Machine-learning estimates, not calculations

Crystal & Theory & Remark & Work of separation [J/m²] \\
\hline
GaAs(111)B covered by Co$_2$AlSi$_2$(0001) & ML-r²SCAN+rVV10 & this method failed a lab check: work of separation & 1.64 \\
NaMgF$_3$(010) covered by NbB$_2$(0001) & ML-r²SCAN+rVV10 & this method failed a lab check: work of separation & 1 \\
HfC(100) covered by Hf$_2$Si(211) & ML-r²SCAN+rVV10 & - & 2.6 \\
InN(0001)B covered by PaN(111) & ML-r²SCAN+rVV10 & this method failed a lab check: work of separation & 6.57 \\
P63/mmc AlTi4N3(0001) on Pm-3m TmAu(111) & ML-r²SCAN+rVV10 & - & 3.29 \\
PdCu$_3$(111) covered by YCu$_5$(0001) & ML-r²SCAN+rVV10 & - & 3.53 \\
YIr$_2$(111) covered by YbIn(110) & ML-r²SCAN+rVV10 & - & 2.9 \\
Au(110) covered by Cr$_2$AlC(0001) & ML-r²SCAN+rVV10 & - & 3.38 \\